| Crystal | Symmetry | Theory | Remark | Result |
|---|---|---|---|---|
| amorphous B50N38Si12 at 2.313 g/cm³ | - | ML-r²SCAN+rVV10 | a learned potential made the glass | Young's modulus (Y) 188 GPa |
| Li4Mg24Be8Hf3O40 | C2/m | ML-DFT (r2SCAN) | - | shear elastic modulus 115 GPa |